Neural-network predictions for known or invented materials:

CoNiGeN2(110) surface (#135) / ML-DFT (r2SCAN) / specific surface energy: 0.83 J/m²
InAs/InAs0.375P0.625 heterostructure, strained to GaSb (001) / ML-HSE06+SOC (remark: this method failed a lab check) / electron barrier from InAs into InAs0.375P0.625: 0.29 eV